Surrogate-model predictions

* theta-alumina, complex of zirconium incorporated on the aluminum sublattice and iron incorporated on the aluminum sublattice: surrogate hybrid DFT (HSE06) binding energy of the complex ((Fe(Al)-Zr(Al)) (q = -1) formed from Fe(Al) (q = -1) + Zr(Al) (q = 0), positive = bound) 0.69 eV
* 4H-silicon carbide (#186), complex of tin incorporated on the carbon sublattice and phosphorus incorporated on the carbon sublattice: estimated hybrid DFT (HSE06) binding energy of the complex (neutral pair from neutral constituents, positive = bound) -0.23 eV
* o-hafnium oxide (#29), complex of an interstitial vanadium atom and fluorine incorporated on the oxygen sublattice: surrogate hybrid DFT (HSE06) binding energy of the complex ((F(O)-vanadiumᵢ) (q = +4) formed from F(O) (q = +1) + vanadiumᵢ (q = +3), positive = bound) -0.51 eV
* wurtzite GaN (P63mc), Fe on Ga's site next to interstitial Mn: estimated hybrid DFT (HSE06) binding energy of the complex (EF at the VBM, positive = bound) 0.24 eV
* monoclinic zirconia, complex of an interstitial fluorine atom and indium incorporated on the zirconium sublattice: estimated hybrid DFT (HSE06) binding energy of the complex ((In(Zr)-Fᵢ) (q = 0) formed from In(Zr) (q = 0) + Fᵢ (q = 0), positive = bound) 1.46 eV
* alpha-quartz SiO2 (P3221), P on Si's site next to interstitial H: surrogate hybrid DFT (HSE06) binding energy of the complex ((P(Si)-Hᵢ) (q = -2) formed from P(Si) (q = -1) + Hᵢ (q = -1), positive = bound) 0.09 eV
* aluminum nitride, complex of an interstitial vanadium atom and chlorine incorporated on the nitrogen sublattice: ML-estimated hybrid DFT (HSE06) binding energy of the complex ((Cl(N)-vanadiumᵢ) (q = +4) formed from Cl(N) (q = +2) + vanadiumᵢ (q = +2), positive = bound) -1.78 eV
* gallium arsenide, complex of an interstitial nitrogen atom and an interstitial lithium atom: ML-estimated hybrid DFT (HSE06) binding energy of the complex ((Liᵢ-Nᵢ) (q = 0) formed from Liᵢ (q = +1) + Nᵢ (q = -1), positive = bound) 0.89 eV
* carbon (#227), complex of a beryllium substitutional and a beryllium substitutional: ML-predicted hybrid DFT (HSE06) binding energy of the complex ((Be(C)-Be(C)) (q = -2) formed from Be(C) (q = -1) + Be(C) (q = -1), positive = bound) 1.24 eV
* HfSiO4 (I41/amd), W on Hf's site next to interstitial Co: ML-hybrid DFT (HSE06) binding energy of the complex ((W(Hf)-Coᵢ) (q = -5) formed from W(Hf) (q = -4) + Coᵢ (q = -1), positive = bound) 1.32 eV
* zinc-blende Si₀.₅Ge₀.₅ (#216), complex of a missing silicon atom and zirconium incorporated on the silicon sublattice, ordered arrangement of the alloy atoms: ML-predicted hybrid DFT (HSE06) binding energy of the complex ((Zr(Si)-v(Si)) (q = -3) formed from Zr(Si) (q = 0) + v(Si) (q = -3), positive = bound) 0.42 eV
* bixbyite In2O3 (Ia-3), O on In's site next to Ti on In's site: surrogate hybrid DFT (HSE06) binding energy of the complex (EF at midgap, positive = bound) 0.28 eV
* ordered Hf₀.₅Zr₀.₅O₂ (#7), complex of a missing zirconium atom and silver incorporated on the hafnium sublattice, ordered arrangement of the alloy atoms: estimated hybrid DFT (HSE06) binding energy of the complex (Fermi level at the host's own trapped hole's level, positive = bound) 1.03 eV
* indium phosphide, complex of magnesium incorporated on the indium sublattice and gallium incorporated on the phosphorus sublattice: ML-hybrid DFT (HSE06) binding energy of the complex ((Ga(P)-Mg(In)) (q = 0) formed from Ga(P) (q = +1) + Mg(In) (q = -1), positive = bound) 0.68 eV